Estimated by a model fitted to DFT

Ni5Ge3(110) (C2) on a BaPdS2(110) (Cmcm) substrate | estimated r2SCAN+rVV10 (remark: this method failed a lab check: work of separation) | interface separation energy: 1.36 J m⁻²
TaNi2(110) (I4/mmm) on a NbP(101) (I41md) substrate | estimated r2SCAN+rVV10 | interface separation energy: 3.85 J m⁻²
Cmcm CrB(111) on Fm-3m CaF2(111) | estimated r2SCAN+rVV10 (remark: this method failed a lab check: work of separation) | interface separation energy: 0.54 J m⁻²
ZnAs2(100) (P21/c) on a ZnS(100) (F-43m) substrate | estimated r2SCAN+rVV10 | interface separation energy: 0.72 J m⁻²
YbPd(111) (Pm-3m) on a NaInSe2(01-12) (R-3m) substrate | estimated r2SCAN+rVV10 (remark: this method failed a lab check: work of separation) | interface separation energy: 1.88 J m⁻²
C2/m NbSb2(001) on I4/mcm Hf2Si(211) | estimated r2SCAN+rVV10 | interface separation energy: 3.17 J m⁻²
R-3m Bi2Se3(0001) on R-3m KLaO2(10-14) | estimated r2SCAN+rVV10 | interface separation energy: 0.41 J m⁻²
Ca4As2O(001) (I4/mmm) on a Ca4Bi2O(001) (I4/mmm) substrate | estimated r2SCAN+rVV10 | interface separation energy: 1.22 J m⁻²
TiGe2(001) (Fddd) on a Ti2AlN(0001) (P63/mmc) substrate | estimated r2SCAN+rVV10 | interface separation energy: 4.81 J m⁻²
NbN(100) (Fm-3m) on a TaB(111) (Cmcm) substrate | estimated r2SCAN+rVV10 | interface separation energy: 3.38 J m⁻²
LaNi2(100) (Fd-3m) on an In(110) (I4/mmm) substrate | estimated r2SCAN+rVV10 | interface separation energy: 2.4 J m⁻²
BaAg5(0001) (P6/mmm) on a MgMoN2(0001) (P63/mmc) substrate | estimated r2SCAN+rVV10 (remark: this method failed a lab check: work of separation) | interface separation energy: 2.07 J m⁻²
ZrTe2(0001) (P-3m1) on a Zr5Te6(10-10) (P-3m1) substrate | estimated r2SCAN+rVV10 | interface separation energy: 0.29 J m⁻²
TaC(100) (Fm-3m) on an YSi(111) (Cmcm) substrate | estimated r2SCAN+rVV10 | interface separation energy: 1.66 J m⁻²
Ir(111) on Li3PO4(010) (lithiophosphate structure) | estimated r2SCAN+rVV10 (remark: this method failed a lab check: a work of adhesion's change between two substrates) | work of interfacial separation per unit area: 0.77 J m⁻²
film of Rh(111) on N-terminated Ta2N(11−21) (ε-Fe2N structure) | estimated r2SCAN+rVV10 (remark: this method has passed no lab check, and failed one on pairs that react) | work of interfacial separation per unit area: 3.52 J m⁻²
Ti3Ge(110) (I-4) on an Au(110) (Fm-3m) substrate | estimated r2SCAN+rVV10 | interface separation energy: 3.18 J m⁻²
Pm-3m HfRu(100) on Fm-3m MgS(100) | estimated r2SCAN+rVV10 (remark: this method failed a lab check: work of separation) | interface separation energy: 1.77 J m⁻²
ZnAl2Te4(100) (I-4) on a PbBrF(001) (P4/nmm) substrate | estimated r2SCAN+rVV10 | interface separation energy: 0.18 J m⁻²
Th(100) (Fm-3m) on a MgTe2(100) (Pa-3) substrate | estimated r2SCAN+rVV10 (remark: this method failed a lab check: work of separation) | interface separation energy: 2.2 J m⁻²
P-3m1 Nd2O2Se(0001) on Pnma LaYO3(110) | estimated r2SCAN+rVV10 | interface separation energy: 1.16 J m⁻²
CuAu3(111) (Pm-3m) on a WC(10-10) (P-6m2) substrate | estimated r2SCAN+rVV10 | interface separation energy: 2.44 J m⁻²
Yb(110) (Fm-3m) on an IrSi(011) (Pnma) substrate | estimated r2SCAN+rVV10 | interface separation energy: 2.89 J m⁻²
Fm-3m Ac(111) on Pnma PdGe(011) | estimated r2SCAN+rVV10 | interface separation energy: 2.55 J m⁻²